Formula; Symmetry; Case; Functional; Remark; Result
NbTaK2O6; R3m; -; ML-DFT-r2SCAN; -; estimated band gap 2.71 eV
VIrO4; P2/c; neutral O vacancy, O-rich; ML-DFT-r2SCAN; -; formation energy 3.51 eV
Au4LaCa; I-4m2; -; ML-DFT-r2SCAN; -; formation energy -0.80 eV/atom
C14H12F2CaO6; P21/c; -; ML-r2SCAN+rVV10; -; shear modulus 7.9 GPa
AlTi4SiN2; P-6m2; -; ML-r2SCAN+D4; -; formation energy -1.32 eV/atom
amorphous Al0.51Si0.37Ta0.12O1.498N0.204; -; -; ML-DFT-r2SCAN; a learned potential made the glass; formation energy -2.75 eV/atom
Zn2HgMgS4; I-42m; Li_Mg center, in the growth environment that most promotes this defect; ML-r2SCAN with HSE06 band edges; further charges may be stable; formation energy with Fermi level in mid gap 0.11 eV
LaZnSeP; P1; (10-1) surface; ML-r2SCAN+rVV10; -; surface energy 0.79 J/m2
rhombohedral RbSmO2 (0001) on top of cubic BAs (110), coincidence cell 2; -; -; ML-r2SCAN+rVV10; this method failed a lab check; work of separation 0.36 J/m²
Li2GeI4; R-3m; -; ML-r2SCAN+rVV10; -; mean electron effective mass 0.43 m_e
tetragonal CuInTe2 (110)/tetragonal SnO2 (100) heterostructure; -; -; ML-r2SCAN+rVV10 with HSE06 band edges; -; valence offset (film less substrate) 3.11 eV
CaGeIrO6; P-31c; -; ML-DFT-r2SCAN; without LO-TO splitting; highest zone-center phonon frequency 730 cm-1
TiBa4As4; P42/nmc; (210) surface, from the bulk band edges; ML-DFT-HSE06; -; ionization energy 3.08 eV
GdHS; P4/nmm; -; ML-DFT-r2SCAN; -; shear modulus 61 GPa
LaBRh2O6; Fmm2; -; ML-DFT-r2SCAN; -; estimated band gap 0.80 eV
amorphous ZrO2 with an Ag3Zr overlayer; -; -; ML-DFT-r2SCAN; a learned potential made the glass; unrelaxed work of separation 1.70 J/m²
CuYO2; P63/mmc; V_Cu center, in the growth environment that most promotes this defect; ML-r2SCAN with HSE06 band edges; further charges may be stable; formation energy with Fermi level in mid gap 0.43 eV
MnHO; P-4m2; (112) surface; ML-r2SCAN+rVV10; -; surface energy 0.82 J/m2
LaAl0.25In0.75O3/KTaO3 heterostructure on LaAl0.75In0.25O3(001); -; -; an ML model of a dielectric-dependent hybrid with spin–orbit coupling; this method failed a lab check; hole barrier from the first layer into the second 0.46 eV
InAs/In0.25Al0.5625Ga0.1875As0.5Sb0.5 heterostructure on In0.875Al0.125P(001); -; -; ML-HSE06 with spin–orbit coupling; this method failed a lab check; electron barrier from the first layer into the second 1.11 eV
Cu (110)–monolayer SnO interface; -; -; ML-r2SCAN+rVV10; -; unrelaxed work of separation 1.23 J/m²
amorphous Sm2Si2O7 in contact with 4H-SiC; -; -; ML-r2SCAN with hybrid band edges; "a learned potential made the glass; this method failed a lab check; 4f levels left out"; electron barrier 1.56 eV
TaF2; P6222; -; ML-optB86b-vdW; -; estimated band gap 0.31 eV
amorphous Si66Ge18Co16 oxide; -; -; ML-r2SCAN with HSE06's shift; "a learned potential made the glass; this method failed a lab check"; estimated Tauc gap 5.31 eV